Compound  Symmetry  Functional  Density of states at the Fermi energy [per eV per atom]
CaZn5In7  Imm2, no. 44  ML-r²SCAN  0.353
Y4Ru2Zn  R-3m, no. 166  ML-r²SCAN  0.606
BaGa2Ni5Ir3Pt7  P6/mmm, no. 191  ML-r²SCAN  0.73
Pt2CdIn4  R-3m  ML-r²SCAN  0.405
Ce5Co2Bi  I4/mcm, no. 140  ML-r²SCAN  1.18
Sr4Cu4PtAu  I-42m, no. 121  ML-r²SCAN  0.397
Ca4GeGa3  Pmm2, no. 25  ML-r²SCAN  0.495
Sc3Au2Sb2  P-4m2, no. 115  ML-r²SCAN  0.461
Sc4SSe3  Pm-3m, no. 221  ML-r2SCAN+rVV10  0.560
Ta3VRu2  Imma, no. 74  ML-r²SCAN  0.405
Sc4GaSnN2  P-6m2, no. 187  ML-r²SCAN  0.419
Ta4NiPdPt2  Immm, no. 71  ML-r²SCAN  0.625
Be14Nb2Pd2Au  P-3, no. 147  ML-r²SCAN  0.292
Ca6Al3SbPd12Au11  P2/m, no. 10  ML-r²SCAN  0.299
YTa2Hf3  Cmcm, no. 63  ML-r²SCAN  1.18
MnCo6Sb  P4/mmm, no. 123  ML-r²SCAN  0.639
MgB3Pd3F2  P-62m, no. 189  ML-r²SCAN  0.235
WNi3Fe2  P4/mmm, no. 123  ML-r²SCAN  0.629
CoNiP  P-62m  ML-r²SCAN  0.310
YZn15Fe2Rh4  I-4m2, no. 119  ML-r²SCAN  0.381
TiWAgSn  F-43m  ML-r²SCAN  0.537
Zr4Se  Fdd2  ML-r2SCAN+rVV10  0.690
La2MgS3  P-3m1, no. 164  ML-r²SCAN  0.294
Mg2AsSe  R-3m, no. 166  ML-r²SCAN  0.324
CaYN  I4/mmm  ML-r2SCAN+rVV10  0.400
Sr3Al6Ge6Ir  P63/mmc  ML-r²SCAN  0.215
Ti3Sc3Al2  Pmmm, no. 47  ML-r²SCAN  0.704
Ti3Si2  P4/mbm, no. 127  ML-r²SCAN  0.704
Hg2Te  R3m, no. 160  ML-r2SCAN+rVV10  0.134
VMoCrTi  F-43m  ML-r²SCAN  0.94
La2YGa3  Fmmm, no. 69  ML-r²SCAN  0.696
Zr4Ti3Co2  C2/m, no. 12  ML-r²SCAN  0.98